amorphous Zr0.7Al0.3O1.85 on InGaAs2 by ML-r2SCAN with hybrid band edges (remark: a learned potential made the glass; this method failed a lab check) -> conduction-edge offset (barrier for electrons) 2.6 eV
La4Rh3 on ZnO(000-1) by ML-r2SCAN with HSE06 band edges (remark: this method failed a lab check) -> n-type Schottky barrier height -0.1 eV
tetragonal BaAc2O4 in I-42d by ML-DFT-r2SCAN -> formation energy -3.4 eV per atom
trigonal CaMg2N2(0001) grown on monoclinic ZnSiO3(100) by ML-r2SCAN+rVV10 with HSE06 band edges -> band offset VBM(CaMg2N2) − VBM(ZnSiO3) 3.5 eV